# Surrogate-model predictions for materials that may not exist

With ML-r²SCAN+rVV10 with HSE06 band edges, we obtain for a vacant F site (Va_{F}) in orthorhombic SbNF2 in No. 36 (under the most favorable growth conditions for the defect) (remark: further charges may be stable) a midgap formation energy of 0.8 eV.
With an ML model of the study of a defect (r²SCAN, against HSE06's band edges, with one trapped carrier's self-interaction removed), we obtain for H in an interstitial position (H_{i}) in orthorhombic Mg2SiO4 in No. 62 (remark: further charges may be stable) a formation energy of the defect with the Fermi level at mid-gap, under growth conditions that favour it of 1.5 eV.